crystal, symmetry, method, result
RbIn2CuS4, P21/c, ML-r²SCAN+rVV10 with independent particles and HSE06's gap, Abbe number 10.6
Sr₂Au₇Al₃, P2/m, ML-r2SCAN, states at Fermi level 0.400 per eV per atom